# Surrogate-model predictions for known or invented materials (not simulated directly)

ML-r2SCAN+rVV10 run on CsKInSb2 (Cmcm, orthorhombic) finished: Tr(κ_L)/3 of the isotopically pure material at 300 K (BTE, r2SCAN functional) = 0.42 W/mK